Estimated by a model fitted to DFT

1. P6/mmm TaB2(0001) on I4/mcm CoSn2(100): ML-r2SCAN+rVV10 work of separation 2.95 J/m²
2. PdTe(10-11) (P6_3/mmc) deposited on Ir3Si4(100) (Pnma): ML-r2SCAN+rVV10 work of separation 2.22 J/m²
3. Pm-3m HoHg(100) on Fd-3m CoCr2O4(100): ML-r2SCAN+rVV10 (remark: this method failed a lab check: work of separation) work of separation 4.21 J/m²
4. P-6m2 NbN(10-10) on Im-3m Fe(110): ML-r2SCAN+rVV10 work of separation 3.4 J/m²
5. LaCd(110) (Pm-3m) deposited on GaAs(100) (F-43m): ML-r2SCAN+rVV10 (remark: this method failed a lab check: work of separation) work of separation 2.05 J/m²
6. Ir(100) (Fm-3m) deposited on ZnSe(100) (F-43m): ML-r2SCAN+rVV10 (remark: this method failed a lab check: work of separation) work of separation 2.47 J/m²
7. Sr2Sn(001) (Pnma) deposited on Cu2CdSnS4(001) (I-42m): ML-r2SCAN+rVV10 work of separation 1.32 J/m²
8. PtTe(0001) (R-3m) deposited on AuZn(111) (Pm-3m): ML-r2SCAN+rVV10 work of separation 1.09 J/m²
9. CuGaO2(01-12) (R-3m) deposited on Li3TaO4(001) (C2/c): ML-r2SCAN+rVV10 work of separation 1.53 J/m²
10. Ir(100) (Fm-3m) deposited on Rb2S3(110) (Cmc2_1): ML-r2SCAN+rVV10 (remark: this method failed a lab check: work of separation) work of separation 1.65 J/m²
11. Zr2Ni(211) (I4/mcm) deposited on La2O2S(0001) (P-3m1): ML-r2SCAN+rVV10 (remark: this method failed a lab check: work of separation) work of separation 1.85 J/m²
12. TiRu(111) (Pm-3m) deposited on LaMg3(110) (Fm-3m): ML-r2SCAN+rVV10 work of separation 3.32 J/m²
13. Cu(001) coating on β-silicon nitride-type Si3N4(0001): ML-r2SCAN+rVV10 (remark: this method failed its lab check) work of separation 1.66 J/m²
14. I4/mcm Nb5Si3(101) on P-3m1 HfS2(0001): ML-r2SCAN+rVV10 (remark: this method failed a lab check: work of separation) work of separation 1.62 J/m²
15. P63/mmc MoSe2(0001) on I4/mmm K2MgH4(001): ML-r2SCAN+rVV10 work of separation 0.29 J/m²
16. Ir(111) (Fm-3m) deposited on RuGa2(001) (Fddd): ML-r2SCAN+rVV10 (remark: this method failed a lab check: work of separation) work of separation 4.76 J/m²
17. Ti2AlC(0001) (P6_3/mmc) deposited on Sc5Ge3(0001) (P6_3/mcm): ML-r2SCAN+rVV10 work of separation 3.45 J/m²
18. SiC(110) (F-43m) deposited on Sr3Ti2O7(001) (I4/mmm): ML-r2SCAN+rVV10 work of separation 1.48 J/m²
19. TaO2(100) (P4_2/mnm) deposited on CrSBr(001) (Pmmn): ML-r2SCAN+rVV10 (remark: this method failed a lab check: work of separation) work of separation 0.35 J/m²
20. Cs(110) (Im-3m) deposited on Nb(110) (Im-3m): ML-r2SCAN+rVV10 work of separation 0.71 J/m²
21. Pm-3m TaIr3(100) on F-43m CdTe(110): ML-r2SCAN+rVV10 (remark: this method failed a lab check: work of separation) work of separation 2.4 J/m²
22. Re(10-11) (P6_3/mmc) deposited on LaCu2(0001) (P6/mmm): ML-r2SCAN+rVV10 work of separation 3.89 J/m²
23. P63/mmc Ru(0001) on P21/c Sr2B2O5(101): ML-r2SCAN+rVV10 (remark: this method failed a lab check: work of separation) work of separation 0.55 J/m²
24. HfSi2(001) (Cmcm) deposited on Rb2S3(010) (Cmc2_1): ML-r2SCAN+rVV10 (remark: this method failed a lab check: work of separation) work of separation 1.47 J/m²
25. NdNbO4(010) (C2/c) deposited on InPO4(011) (Cmcm): ML-r2SCAN+rVV10 work of separation 1.17 J/m²
26. Cu3Al(001) (Pmmn) deposited on Co2FeSi(110) (Fm-3m): ML-r2SCAN+rVV10 work of separation 3.34 J/m²
27. P21/c Pt5Se4(001) on R-3m KNdTe2(10-14): ML-r2SCAN+rVV10 (remark: this method failed a lab check: work of separation) work of separation 0.85 J/m²
28. ZrSi(001) (Cmcm) deposited on BN(110) (F-43m): ML-r2SCAN+rVV10 (remark: this method failed a lab check: work of separation) work of separation 1.75 J/m²
29. CrB(010) (Cmcm) deposited on K(100) (Im-3m): ML-r2SCAN+rVV10 work of separation 1.21 J/m²
30. NiAl(110) on PtCoO2(01−12) (delafossite structure): ML-r2SCAN+rVV10 (remark: this method has passed no lab check, and failed one on pairs that react) work of separation 2.55 J/m²
31. ZnTe(100) (F-43m) deposited on MgSiAs2(101) (I-42d): ML-r2SCAN+rVV10 work of separation 1.06 J/m²
32. Pm-3m NdZn(110) on P42/nmc HfO2(101): ML-r2SCAN+rVV10 (remark: this method failed a lab check: work of separation) work of separation 1.34 J/m²